Values estimated by a neural network for possibly hypothetical materials (not first-principles results).

Formula; Theory; Remark; Unrelaxed work of separation [J/m^2]
Ba3Pt on amorphous HfO2 with 2 O/nm² between them; ML-DFT-r2SCAN; a learned potential made the glass; 2.4
crystalline AlHf on amorphous HfSiO4 with 7 O/nm² between them; ML-DFT-r2SCAN; a learned potential made the glass; 2.0
CuSc/ZrO2, with 2 interfacial O atoms per nm²; ML-DFT-r2SCAN; a learned potential made the glass; 4.5
Lu3Zr/Al2O3, with 4.5 interfacial O atoms per nm²; ML-DFT-r2SCAN; a learned potential made the glass; 3.7
crystalline Nb3ZrN4/HfO2, with 7 interfacial O atoms per nm²; ML-DFT-r2SCAN; a learned potential made the glass; 4.3
crystalline Y3TaN4/HfO2; ML-DFT-r2SCAN; a learned potential made the glass; 2.5
largely disordered Pb3Ru/HfSiO4, with 7 interfacial O atoms per nm²; ML-DFT-r2SCAN; a learned potential made the glass; 1.5
PdZr/HfO2; ML-DFT-r2SCAN; a learned potential made the glass; 3.2
crystalline NiHf/HfSiO4; ML-DFT-r2SCAN; a learned potential made the glass; 2.9
crystalline OsW/ZrO2; ML-DFT-r2SCAN; a learned potential made the glass; 3.0
crystalline Ti3Pt on amorphous ZrO2; ML-DFT-r2SCAN; a learned potential made the glass; 4.5
ReBe/ZrO2; ML-DFT-r2SCAN; a learned potential made the glass; 3.3